AgGaSi$_2$P$_4$ (No. 82); ML-r2SCAN; shear modulus μ 52 GPa
HoNbO$_4$ (No. 13); ML-r2SCAN; shear modulus μ 71 GPa